Learned estimates of DFT results for real and hypothetical materials:

Na$_3$Mg$_4$CdOF$_{11}$ (Pm)
functional: ML-HSE06
predicted band gap: 4.50 eV

RbIrO$_4$ (C2/c)
functional: ML-HSE06
predicted band gap: 1.95 eV

Fr2GeAs2 (Ibam)
functional: ML-HSE06
predicted band gap: 1.36 eV

K3RbCs2F6 (C2/m)
functional: ML-HSE06
predicted band gap: 7.69 eV

CsScMgTe$_3$ (Ima2)
functional: ML-HSE06
predicted band gap: 2.02 eV

Rb$_2$CoCrS$_4$ (P3m1)
functional: ML-HSE06
predicted band gap: 1.61 eV

SiSe$_4$ (I$\bar{4}$2m)
functional: ML-DD-r²SCANH with spin-orbit coupling
predicted band gap: 2.28 eV

cesium chlorostannate (Cm)
functional: ML-HSE06
predicted band gap: 3.99 eV

TaSn$_4$Te$_2$Ru$_2$Se$_6$ (Pmn2$_1$)
functional: ML-HSE06
predicted band gap: 0.00 eV

TaC$_2$H$_6$PoCl$_5$ (Cmc2$_1$)
functional: ML-HSE06
predicted band gap: 2.79 eV

Tl$_2$CoS$_2$ (Ibam)
functional: ML-HSE06
predicted band gap: 1.42 eV

Bi$_2$OSe$_2$ (P4/nmm)
functional: ML-HSE06
predicted band gap: 1.08 eV

RbY2AgSe4 (Cmcm)
functional: an ML model of an optimally tuned hybrid with spin-orbit coupling
predicted band gap: 2.41 eV

Li$_{12}$Mg$_3$Hf$_2$Zr$_7$N$_{18}$ (C2/m)
functional: ML-GW (G0W0 from r²SCAN)
predicted band gap: 2.63 eV

HgAs$_2$O$_6$ (Pnma)
functional: ML-HSE06
predicted band gap: 2.46 eV

double perovskite Ca2CoWO6
functional: ML-HSE06
predicted band gap: 3.46 eV

CsYSc$_4$Zr$_2$N$_8$ (P6$_3$/mmc)
functional: ML-HSE06
predicted band gap: 1.44 eV

NiAgPd$_{12}$Se$_8$ (Imma)
functional: ML-HSE06
predicted band gap: 0.00 eV

V$_2$AgAt$_{11}$ (Ibam)
functional: ML-HSE06
predicted band gap: 0.88 eV

Li$_2$Mg$_2$SbP (I$\bar{4}$2d)
functional: ML-HSE06 with spin-orbit coupling
predicted band gap: 1.63 eV

LiGaSb$_2$ (I$\bar{4}$2d)
functional: ML-HSE06
predicted band gap: 0.87 eV

Pb$_{11}$MnSn$_4$Te$_{16}$ (Cm)
functional: ML-HSEsol
predicted band gap: 0.45 eV

CsTlNpF$_6$ (P312)
functional: ML-HSE06
predicted band gap: 4.13 eV

CeBePN (P2$_1$2$_1$2$_1$)
functional: ML-HSE06
predicted band gap: 0.92 eV

Pu$_3$HOsI$_3$Cl$_{24}$ (P$\bar{1}$)
functional: ML-HSE06
predicted band gap: 1.79 eV

CsNa$_3$MgZrSe$_5$ (P$\bar{1}$)
functional: ML-DD-r²SCANH with spin-orbit coupling
predicted band gap: 2.78 eV

silver gallium germanium sulfide (P1)
functional: ML-HSE06
predicted band gap: 3.09 eV

TiSi4TeF10 (Pbca)
functional: ML-HSE06
predicted band gap: 2.25 eV

CsCu$_3$O(N$_3$)$_2$F$_3$ (P$\bar{1}$)
functional: ML-HSE06
predicted band gap: 2.63 eV

CaSc$_2$Te$_4$ (Pnma)
functional: ML-GW (G0W0 from HSE06)
predicted band gap: 1.47 eV

NaK$_4$Cl$_5$ (C2/m)
functional: ML-HSE06
predicted band gap: 6.56 eV

CuTiTeO$_5$ (C2/m)
functional: ML-HSE06
predicted band gap: 2.91 eV